# Approximate values from a learned model for known or invented materials

compound; space group; method; estimated VBM–CBM gap [eV]
rhombohedral Ag6Hg2GeTiNb6O24; R3, #146; ML-r2SCANh; 2.64
monoclinic La8Y12Al9Pt6Rh10; C2/m, #12; ML-r²SCAN; 0.00